Machine-learning estimates for materials that may not exist (not simulated directly):

Cd0.4375Mg0.5625S0.5Se0.5–In0.25Al0.375Ga0.375As0.25Sb0.75 heterointerface, (001) orientation, at the in-plane lattice constant of InP by ML-HSE06+SOC (remark: this method failed a lab check) → CBO (In0.25Al0.375Ga0.375As0.25Sb0.75 − Cd0.4375Mg0.5625S0.5Se0.5) 0.4 eV